Q: What does ML-r2SCAN+rVV10 with HSE06 band edges give for Fm-3m Li$_{2}$Se(111) contacted by Fm-3m NdSe(100) (remark: this method failed a lab check; 4f levels left out)?
A: The hole barrier is 3.02 eV.

Task: estimate the ML-r2SCAN+rVV10 result for Tl(0001)/NaTaO$_{3}$(120) (remark: this method failed a lab check).
Answer: contact angle 104 degrees